{"formula": "Pt₅Ru₂Te₂ (platinum ruthenium telluride)", "sg": "Cmce, #64", "xc": "ML-r2SCAN+rVV10", "daylight through a 10 nm film [%]": 16.0}
{"formula": "La4Ga3NiSn6Mo2", "sg": "Fdd2", "xc": "ML-r2SCAN", "daylight through a 10 nm film [%]": 22.1}
{"formula": "Ca₂RhPtZn intermetallic", "sg": "Imm2, #44", "xc": "ML-r2SCAN", "daylight through a 10 nm film [%]": 35.5}
{"formula": "LaZn₂Ga₄ intermetallic", "sg": "C2/c, #15", "xc": "ML-r2SCAN", "daylight through a 10 nm film [%]": 13.1}